compound & space group & theory & remark & result \\
\hline
Y5Sc5Sb2As8 & Immm & ML-r2SCAN meta-GGA & probably metallic, and in good metals electrons carry most of the heat & minimum lattice thermal conductivity 0.785 W/(m K) \\
KCu4Bi3 & P4/mmm & ML-r2SCAN meta-GGA & - & absorption of a small sphere in water (400 to 700 nm) 14.7 μm²/μm³ \\